Approximate values: calculated results with some random noise added.

In approximate hybrid DFT (HSE06), the pairing energy (F(O)¹⁺ + O(i)¹⁺ → (F(O)-O(i))²⁺, positive = bound) associated with an O interstitial paired with F substituting for O (O(i)–F(O)) in alpha-Al2O3 (R-3c, No. 167) (remark: the host may rearrange around F_O–O_i(+2)) is -0.19 eV.
At the approximate DFT (r2SCAN) level, the upper limit of the migration energy for three-dimensional diffusion for Sb migration by the interstitial mechanism in SiGe (F-43m, ordered zinc-blende, charge -1) is 0.84 eV.
The approximate hybrid DFT (HSE06) metastable (2-/3-) CTL below the CBM for a missing Ti atom paired with Nb substituting for Ti (VTi–NbTi) in tetragonal SrTiO3 (I4/mcm, No. 140) (remark: sensitive to the host's soft mode; the perfect host can distort, which the reference lacks; Nb_Ti–v_Ti can rearrange into a lower defect) is about 3.2 eV.
In the approximate DFT (r2SCAN) description of N on a lattice site paired with Be on a lattice site (NC–BeC) in diamond (C), the E(d = 2.52 Å) − E(nearest pair) for q = -1 (lowest found) is about 2.29 eV.
Entry for B on Si's site next to a vacancy of Si in zinc-blende SiGe (F-43m, an ordered alloy) (remark: B_Si–v_Si can rearrange into a lower defect; B_Si(-1) can rearrange into a lower defect): approximate hybrid DFT (HSE06) pairing energy (neutral defects, positive = bound) = 0.29 eV.
Result for interstitial Ru (Ru(i)) diffusion in ordered zinc-blende InGaAs2 (P-4m2, No. 115, q=+1, unpaired electrons: 1) (remark: The search reached its limit of time before it had tried every likely hop, so a lower path is likelier than usual), approximate DFT (r2SCAN) level, 2D migration barrier in the (0 0 1) plane: 0.21 eV.
The approximate r2SCAN with HSE06 band edges result for the hole Schottky barrier of the Hf2Ni/N-terminated diamond(100) metal-semiconductor junction (remark: this method failed its lab check) is about 1.9 eV.
Going by approximate r2SCAN with HSE06 band edges, the hole Schottky barrier for the Sc5Si3/Si(100) metal-semiconductor junction, with interfacial Al (remark: this method failed its lab check) should be about 1.7 eV.
Based on approximate DFT (r2SCAN), the solute segregation energy ΔE_seg referenced to a bulk-like site in Ge for the Si0.5Ge0.5/Ge(001) heterojunction with an interfacial Ge or Si atom replaced by Ga (areal density 0.78 × 10¹⁴ cm⁻²) (remark: the alloy is an ordered stand-in) is estimated at about 0.06 eV.
We report the approximate DFT (r2SCAN) 2D migration barrier in the (0 0 1) plane for interstitial He (He(i)) diffusion in rhombohedral YOF (R-3m, No. 166, q=0) as 2.06 eV.
Note on Y substituting for Hf paired with N substituting for O (YHf–NO) in ferroelectric orthorhombic HfO2: metastable (3+/2+) CTL above the VBM with approximate DFT (r2SCAN) is 0.1 eV.
For reference, the approximate hybrid DFT (HSE06) interface segregation energy with respect to a bulk-like site in GaN for F as an interstitial at the interface of AlN on GaN(0001) (2.85×10¹⁴ per cm²) is about -0.41 eV.
We consider Cl substituting for Se paired with Al substituting for Zn (ClSe–AlZn) in cubic ZnSe (remark: the host may rearrange around Al_Zn–Cl_Se(0)), for which the approximate hybrid DFT (HSE06) (2+/0) CTL above the VBM is 2.3 eV.
In the case of H_i at the Si0.75Ge0.25/Si(110) heterointerface (areal density 1.19 × 10¹⁴ cm⁻²) (remark: the alloy is an ordered stand-in), the interface segregation energy with respect to a bulk-like site in Si0.75Ge0.25 from approximate DFT (r2SCAN) is about 0.03 eV.
When CdCl2 on WSSe (remark: this method failed a lab check: barrier for holes) is treated with approximate r2SCAN+rVV10 with HSE06 band edges, the VBO (WSSe − CdCl2) is about 3.8 eV.
For a system consisting of a vacancy of N next to interstitial H in wurtzite AlN (P63mc), the approximate hybrid DFT (HSE06) (1-/2-) CTL above the VBM is 5.61 eV.
In the case of a bilayer with Bi2Se3 on top of GeI2 (remark: this method failed a lab check: barrier for holes), the VBO (GeI2 − Bi2Se3) from approximate r2SCAN+rVV10 with HSE06 band edges is 0.27 eV.
